Surrogate-model predictions

With ML-HSE06, we obtain for one B atom in place of a host Si atom in the first coordination shell of N at a site normally held by Si in 4H-SiC (remark: shallow levels aren't counted) a ε(+1/0) − E_V of 0.01 eV. With estimated HSE06, we obtain for F on N's site next to Mn on B's site in h-BN (P63/mmc) a binding energy (positive if they attract) (between neutral defects) of 3.63 eV. Calculations on a F interstitial paired with interstitial Li in wurtzite ZnO (P63mc) with surrogate HSE06 yield a binding energy of the neutral pair of 2.77 eV. Calculations on Se_Si with a neighbouring V_Si in CoSi2 (fluorite-type) with estimated r2SCAN yield an energy barrier for diffusion (excluding formation) of 2.2 eV.